# Approximate values from a learned model for real and hypothetical materials

Compound	Space group	Theory	Result
triclinic Nb₂Se₉(001) on an InSe(0001) (P6₃/mmc) substrate	-	ML-r2SCAN+rVV10 with HSE06 band edges	valence band offset ΔEv (positive if lower in the substrate) -0.09 eV
orthorhombic Na₂CaF₄	Pbam	ML-r2SCAN+rVV10	direction-averaged phonon thermal conductivity of the isotopically pure crystal at 300 K from the Boltzmann transport equation with r2SCAN 3.2 W/mK